Estimates, from a fitted model

Columns: ML-estimated C13 [GPa]; ML-estimated volume per atom [Å³]; ML-estimated bulk modulus [GPa]
tetragonal CoKS2 [P4/nmm]: 23.5 22 37.6
Nb3O12Sr3Tb: 82 13.5 126
C2MgO6Sr: 55 11.3 83
HfB0.5Zr1.5: 68 20 114
Nb2.85Ta0.15B2: 141 12.6 250
B3Br3Li4N8Sr7: 30.8 18.5 47.6
F4MgZn: 73 11.2 95
As5Se2: 24.6 24 30.7
CsLi0.97Na0.03SO4: 18.8 16.3 28.1
AlS: 11.1 21 31.9
LiMn0.03Cr0.97O2: 64 8.7 153
ErV2: 69 18.8 89
CGe: 73 11.9 198
Hg0.02Cd0.98PdF6: 30.0 13.4 29.3
BaRh2Si2: 47.9 20 71
Ge2S: 15.9 21 34.2
Tm2Re2Rh: 115 18.9 153
AgIKNbO6: 29.3 15.4 48.1
Mo3W: 182 15.6 279
B2SiTi5: 84 13.5 159
Co3LuO7P: 97 11.7 118
H0.1F0.9: 3.52 14.1 5.2
Cs2GaPSe5: 11.1 33 14.8
Ba3HoO6Rh: 65 16.0 112